# Properties predicted by machine learning (not simulated directly)

Calculations on ordered Hf0.5Ti0.5O2 (P1, no. 1) with ML-r2SCAN yield a largest piezoelectric energy harvesting (PEH) figure of merit of 6.17 GPa. Calculations on a S-site vacancy (VS) in Al4Li4Se2S7 (I-4c2, no. 120) with ML-HSE06 (remark: further charges may be stable) yield a charge-state transition level (0/-1) under the CBM of 0.49 eV.